Machine-learning estimates, not calculations

## monoclinic HfO2 (P21/c), Al on Hf's site next to interstitial O
surrogate HSE06 results
remark: shallow levels aren't counted
ε(0/-1) referenced to the valence band edge: 1.48 eV

## wurtzite AlN, Cl at a site normally held by N and one Ti atom in place of a host Al atom side by side
surrogate HSE06 results
remark: shallow levels aren't counted
+2/+1 level, VBM-referenced: 3.51 eV

## diamond cubic Si, P in place of one Si atom paired with a Si_i interstitial
estimated HSE06 results
remark: shallow levels aren't counted
+1/0 ionization level above the VBM: 0.44 eV

## corundum (Al2O3), Se on O's site next to Se on O's site
surrogate HSE06 results
remark: shallow levels aren't counted
transition level above valence band (+4/+3): 0.5 eV

## 4H-SiC, Mg on C's site next to Si on C's site
ML-estimated HSE06 results
remark: shallow levels aren't counted
transition level for +3/+2 relative to the VBM: 0.22 eV

## rock-salt MgO, B on Mg's site next to C on O's site
estimated HSE06 results
remark: shallow levels aren't counted
energy of the +1/0 transition above the valence band top: 2.83 eV

## wurtzite GaN, S on N's site next to Ta on Ga's site
ML-predicted HSE06 results
remark: shallow levels aren't counted
ε(+3/+2) − E_V: 1.77 eV

## anatase TiO2, nearest-neighbour pair of Sc on the Ti sublattice and Cu on the Ti sublattice
ML-HSE06 results
remark: shallow levels aren't counted
(-1/-2) level measured from the valence band maximum: 1.29 eV